barium trisulfide (001) (P-42<sub>1</sub>m) on silica(10-11) (P3<sub>2</sub>21), fit 2 | ML-r2SCAN+rVV10 with HSE06 band edges | valence offset (film less substrate) 3.56 eV
β-bismuth tantalate, interstitial Ta | ML-DFT-HSE06 (remark: further charges may be stable) | transition level above valence band (+1/0) 3.39 eV
strontium sulfate [Pnma], Na at the Sr position | ML-r2SCAN with HSE06 band edges (remark: further charges may be stable) | transition level above valence band (0/-1) 1.53 eV
vanadium monoboride/gallium arsenide (001) | ML-DFT-r2SCAN | interface energy 2.26 J/m²
amorphous Sm0.6Be0.4O1.3 on 4H-SiC | ML-r2SCAN with hybrid band edges (remark: a learned potential made the glass; this method failed a lab check; 4f levels left out) | electron barrier 0.42 eV
AgH<sub>8</sub>C<sub>11</sub>O<sub>4</sub> [P2<sub>1</sub>] | ML-r2SCAN+rVV10 | mean electron effective mass 6.5 electron masses
(100) SnZnO<sub>2</sub> surface [Pnnm] | ML-DFT-r2SCAN | ionization potential 5.42 eV
barium stannate (100) (Pm-3m) with a MnGa(001) (P4/mmm) overlayer | ML-r2SCAN+rVV10 (remark: this method failed a lab check) | work of separation 2.58 J/m²
SrMg<sub>9</sub>ZrSc<sub>2</sub>Tl<sub>2</sub> [P3m1] | ML-DFT-r2SCAN | mean linear thermal expansion at 300 K 16.8 ppm/K
TlRhMo<sub>2</sub>O<sub>8</sub> [P-3m1] | ML-DFT-r2SCAN | shear modulus 21.7 GPa
Pd [Fm-3m], neutral Pd vacancy, Pd-rich | ML-DFT-r2SCAN | formation energy 1.16 eV
ScNiBiAs [R3m] | ML-DFT-HSE06 | predicted band gap 0.00 eV
(112) Fr<sub>2</sub>HgGe surface [I4/mmm] | ML-r2SCAN+rVV10 | surface energy 0.27 J/m²
Ca<sub>8</sub>PdS<sub>4</sub> [F-43m] | ML-DFT-r2SCAN | hole mass 2.57 m_e
CsK<sub>2</sub>P<sub>6</sub>H<sub>6</sub>Ir<sub>3</sub> [P1] | ML-DFT-HSE06 | predicted band gap 1.54 eV
a-AlTiZrTaO<sub>x</sub> (Al:Ti:Zr:Ta = 69:21:6:4) | ML-r2SCAN+rVV10 (remark: a learned potential made the glass) | Young's modulus 150 GPa
Ag<sub>2</sub>Al<sub>2</sub>Te<sub>3</sub>S [C2], Ge at the Al position | ML-DFT-HSE06 (remark: further charges may be stable) | transition level above valence band (+1/0) 1.19 eV
CuAuF<sub>5</sub> [P-1] | ML-DFT-r2SCAN (remark: without LO-TO splitting) | highest zone-center phonon frequency 594 cm⁻¹
Sc<sub>3</sub>CaBi<sub>5</sub> [P6<sub>3</sub>/mcm] | ML-DFT-r2SCAN | predicted band gap 0.00 eV
amorphous SiO2/HfO2 with an oxide layer of 50% Ba and 50% Cu, at 10.9×10¹⁴ cations/cm² | ML-DFT-r2SCAN (remark: a learned potential made the glass; this method failed a lab check; the HfO2 is largely crystalline) | threshold shift -1.095 V
VCO<sub>3</sub> [R-3c] | ML-DFT-HSE06 | electronic permittivity 3.55
CaMgPtGa [Cmc2<sub>1</sub>] | ML-DFT-r2SCAN | formation energy -0.78 eV per atom
Y<sub>2</sub>PtRh [Amm2] | ML-DFT-r2SCAN | plasma frequency 4.31 eV
Zn<sub>2</sub>Si<sub>3</sub>O<sub>8</sub> [P4<sub>3</sub>32] | ML-DFT-r2SCAN (remark: without LO-TO splitting) | highest zone-center phonon frequency 936 cm⁻¹
BaZn<sub>3</sub>S<sub>4</sub> [C2] | ML-DFT-r2SCAN | mean electron effective mass 0.33 electron masses
rhodium(001)/tantalum(V) nitride (110) | ML-r2SCAN+rVV10 with HSE06 band edges | electron barrier 0.76 eV
BaNaScV<sub>2</sub>O<sub>11</sub> [P2<sub>1</sub>/c] | ML-r2SCAN+rVV10 | formation energy -2.40 eV per atom
naphthalene [P2<sub>1</sub>/c], vacant C site | ML-DFT-HSE06 (remark: further charges may be stable) | transition level above valence band (0/-1) 3.40 eV
MgTi<sub>2</sub>Co<sub>2</sub> [I-4m2] | ML-r2SCAN, quasi-harmonic to first order | mean linear thermal expansion at 300 K by r2SCAN 9.1 10⁻⁶/K
SrNi<sub>5</sub>Sb<sub>3</sub> [Cmcm], neutral vacant Ni site, nickel chemical potential at its upper limit | ML-DFT-r2SCAN | formation energy 0.21 eV
TlSr<sub>2</sub>Al<sub>2</sub>F<sub>11</sub> [I4/mmm], vacant F site | ML-DFT-HSE06 (remark: further charges may be stable) | transition level above valence band (+1/0) 5.60 eV
Y<sub>3</sub>ScP<sub>4</sub> [R-3m], interchange of one Y atom and one Sc atom, charge: 0 | ML-DFT-r2SCAN | energy to exchange two nearby atoms 0.12 eV